Machine-learning estimates, not calculations

| crystal | method | remark | work of separation [J/m²] |
|---|---|---|---|
| Rh(001)/YB6(111) (calcium hexaboride structure) stack | estimated r2SCAN+rVV10 | this method has passed no lab check, and failed one on pairs that react | 3.8 |
| YGa2(11-20) [P6/mmm]/PtAl(111) [P213] stack | estimated r2SCAN+rVV10 | - | 3.4 |
| Zr5Al3C(10-10) [P63/mcm]/NdGa2(10-11) [P6/mmm] stack | estimated r2SCAN+rVV10 | - | 2.5 |
| LaPd3(110) [Pm-3m]/InP(110) [F-43m] stack | estimated r2SCAN+rVV10 | this method failed a lab check: work of separation | 2.4 |
| FeRh(110) [Pm-3m]/SrCuAs(0001) [P63/mmc] stack | estimated r2SCAN+rVV10 | this method failed a lab check: work of separation | 1.1 |
| Ba3TiS5(001) [I4/mcm]/LaN(100) [Fm-3m] stack | estimated r2SCAN+rVV10 | - | 0.6 |
| YSi2(10-11) [P6/mmm]/PtTe2(0001) [P-3m1] stack | estimated r2SCAN+rVV10 | - | 0.7 |
| VB2(10-12) [P6/mmm]/HfO2(100) [P42/nmc] stack | estimated r2SCAN+rVV10 | this method failed a lab check: work of separation | 2.1 |
| TaSe3(001) [P21/m]/Rb2O(110) [Fm-3m] stack | estimated r2SCAN+rVV10 | this method failed a lab check: work of separation | 1.1 |
| TiSb2(112) [I4/mcm]/Ta2O5(100) [C2/c] stack | estimated r2SCAN+rVV10 | this method failed a lab check: work of separation | 1.2 |
| Y2C(0001) [R-3m]/RuTe2(111) [Pa-3] stack | estimated r2SCAN+rVV10 | this method failed a lab check: work of separation | 2.7 |
| PdTe2(0001) [P-3m1]/VH2(111) [Fm-3m] stack | estimated r2SCAN+rVV10 | - | 1 |
| Hf3AlN(010) [Cmcm]/Cu(100) [Fm-3m] stack | estimated r2SCAN+rVV10 | - | 4 |
| YPd3(100) [Pm-3m]/BiGaO3(010) [Pcca] stack | estimated r2SCAN+rVV10 | this method failed a lab check: work of separation | 1.3 |
| Al(111) [Fm-3m]/AgGaTe2(110) [I-42d] stack | estimated r2SCAN+rVV10 | this method failed a lab check: work of separation | 0.8 |
| MoP(10-10) [P-6m2]/NiS(11-20) [R3m] stack | estimated r2SCAN+rVV10 | - | 1.6 |
| Hf5Al3N(10-11) [P63/mcm]/AlTaO4(010) [Pbcn] stack | estimated r2SCAN+rVV10 | this method failed a lab check: work of separation | 2 |
| LiBr(100) [Fm-3m]/ZnTe(100) [F-43m] stack | estimated r2SCAN+rVV10 | - | 0.2 |
| FeAl6(100) [Cmcm]/CuInSe2(101) [I-42d] stack | estimated r2SCAN+rVV10 | this method failed a lab check: work of separation | 1.3 |
| P4/mbm Nb3Si2(100) on I4/mmm HfH2(101) | estimated r2SCAN+rVV10 | - | 2.8 |
| Pbcn MgTe2O5(110) on I-42m Cu2HgSiTe4(001) | estimated r2SCAN+rVV10 | - | 0.4 |
| Fm-3m SnF3(100) on P4/nmm PbBrF(001) | estimated r2SCAN+rVV10 | - | 0.3 |
| Fm-3m Al(110) on Fm-3m CrN(100) | estimated r2SCAN+rVV10 | this method failed a lab check: work of separation | 1.8 |
| ScRh3(111) [Pm-3m]/NdCd(110) [Pm-3m] stack | estimated r2SCAN+rVV10 | - | 3.2 |